Mg$_{3}$Sc$_{2}$Ti$_{4}$O$_{18}$ (C2/c) was studied in ML-r2SCAN+U+rVV10, where its pressure coefficient of the band gap dE_g/dP equals 4 meV/GPa.
LiAlN$_{2}$ (P6$_{3}$/mmc) (at a temperature of 300 K) was studied in ML-DFT (r2SCAN), where its heat-capacity-weighted phonon–phonon linewidth in per cent of frequency equals 1.32.